Estimates, from a fitted model

# ML-estimated volume per atom [Å³ per atom]; ML-estimated bulk modulus [gigapascals]; ML-estimated highest Raman-active frequency [cm-1]; ML-estimated energy of formation [eV atom⁻¹]; ML-estimated melting point [K]
SiCl₃ = 29.0, 7.1, 600, -1.32, 230
FeRe₄I₃C₁₄O₁₄ = 19.25, 18.0, 1900, -0.63, 840
KNa₂PdO₂ = 16.68, 44.5, 570, -1.25, 1000
ZrCu₂Pb = 16.95, 109, 180, -0.25, 1300
Ni₃MoN₄ = 10.64, 180, 820, -0.10, 1600
YbZnIn = 23.5, 55, 170, -0.45, 1100
La₃Nb₂O₆ = 14.83, 141, 590, -3.18, 2100
Sr2Co0.9Fe0.1Te0.9O6 = 12.41, 142, 740, -2.30, 1800